Q: What does ML-r2SCAN+D4 give for the (001) face of YAlN (space group Cmcm)?
A: The work function Φ is 3.16 eV.

Q: What does ML-DD-RSH-CAM give for a Pb atom occupying an Y lattice site in Y4Ge3O12 (space group I-43d) (remark: further charges may be stable)?
A: The (-1/0) level relative to the valence band maximum is 3.10 eV.

Q: What does ML-r2SCAN give for Ti and Mg on each other's sites in Mg6Ti8N7 (space group P-31m) (charge: 0)?
A: The energy cost of swapping two nearby atoms is 1.35 eV.

Task: estimate the ML-r2SCAN result for Ba7SrSe24 (space group P1).
Answer: ion-clamped dielectric constant (r²SCAN) 7.27

Q: What does ML-r2SCAN+rVV10 give for Be9Sn4Te13 (space group P3m1)?
A: The bulk elastic modulus is 48.0 GPa.

Q: What does ML-r2SCAN give for ScAu8Al4 (space group I4/mmm)?
A: The plasma energy is 4.97 eV.

Q: What does ML-r2SCAN+rVV10 give for CuBe2CaTe4 (space group Pmn2_1)?
A: The formation energy is -0.57 eV per atom.

Q: What does ML-r2SCAN give for V14ZrAl (space group P4/mmm)?
A: The bulk elastic modulus is 137 GPa.